Within ML-r2SCAN+D3, amorphous Ga$_{25}$Ge$_{15}$S$_{60}$ (at.%) (remark: a learned potential made the glass) is found to have a formation energy of -0.5 eV/atom.
Within ML-r2SCAN, amorphous (SiO$_{2}$)$_{0.742}$(Al$_{2}$O$_{3}$)$_{0.201}$(Y$_{2}$O$_{3}$)$_{0.057}$ (remark: a learned potential made the glass) is found to have a formation energy of -3.0 eV/atom.
Within ML-r2SCAN, amorphous Si82Sc18 oxynitride with 9% N (remark: a learned potential made the glass) is found to have a formation energy of -2.8 eV/atom.
amorphous (SiO$_{2}$)$_{0.786}$(MgO)$_{0.194}$(Y$_{2}$O$_{3}$)$_{0.02}$ was studied in ML-r2SCAN (remark: a learned potential made the glass), where its formation energy equals -2.9 eV/atom.
Within ML-r2SCAN, amorphous Si$_{0.75}$Al$_{0.25}$O$_{1.532}$N$_{0.229}$ (remark: a learned potential made the glass) is found to have a formation energy of -2.7 eV/atom.
amorphous Si$_{0.67}$Al$_{0.29}$Ta$_{0.04}$O$_{1.037}$N$_{0.559}$ was studied in ML-r2SCAN (remark: a learned potential made the glass), where its formation energy equals -2.2 eV/atom.
amorphous Ge$_{16}$As$_{48}$Se$_{36}$ (at.%) was studied in ML-r2SCAN+D3 (remark: a learned potential made the glass), where its formation energy equals 0.0 eV/atom.
amorphous As$_{58}$Sb$_{13}$Se$_{29}$ (at.%) was studied in ML-r2SCAN+D3 (remark: a learned potential made the glass), where its formation energy equals 0.0 eV/atom.
amorphous (Al$_{2}$O$_{3}$)$_{0.613}$(SiO$_{2}$)$_{0.226}$(MgO)$_{0.097}$(TiO$_{2}$)$_{0.065}$ was studied in ML-r2SCAN (remark: a learned potential made the glass), where its formation energy equals -3.1 eV/atom.
Within ML-r2SCAN+D3, amorphous Ge$_{37}$Sb$_{22}$S$_{41}$ (at.%) (remark: a learned potential made the glass) is found to have a formation energy of -0.1 eV/atom.
amorphous Si65Y30Sc5 oxynitride with 15% N was studied in ML-r2SCAN (remark: a learned potential made the glass), where its formation energy equals -2.9 eV/atom.
Within ML-r2SCAN, amorphous Al44Ta31S25 oxide (remark: a learned potential made the glass) is found to have a formation energy of -2.9 eV/atom.
Within ML-r2SCAN+D3, amorphous Ga$_{10}$As$_{31}$Sb$_{22}$Te$_{37}$ (at.%) (remark: a learned potential made the glass) is found to have a formation energy of 0.0 eV/atom.
Within ML-r2SCAN+D3, amorphous Ge$_{41}$Sb$_{10}$Te$_{42}$S$_{7}$ (at.%) (remark: a learned potential made the glass) is found to have a formation energy of 0.0 eV/atom.
Within ML-r2SCAN, amorphous Sc-Pb-Y-O-N (cation ratio Sc:Pb:Y = 40:39:21, N/(N+O) = 0.33) (remark: a learned potential made the glass) is found to have a formation energy of -2.0 eV/atom.
amorphous Ge$_{12}$As$_{16}$Te$_{29}$S$_{43}$ (at.%) was studied in ML-r2SCAN+D3 (remark: a learned potential made the glass), where its formation energy equals -0.1 eV/atom.